These calculated values have been blurred a little, so none is exact

Task: estimate the approximate HSE06 hybrid DFT result for a defect pair of a silicon substitutional on hafnium and a titanium substitutional on hafnium (Si$_{Hf}$–Ti$_{Hf}$) in monoclinic hafnium(IV) oxide.
Answer: binding energy ((Si$_{Hf}$–Ti$_{Hf}$)$^{0}$ from Si$_{Hf}^{0}$ + Ti$_{Hf}^{0}$, isolated defects minus complex) 0.54 eV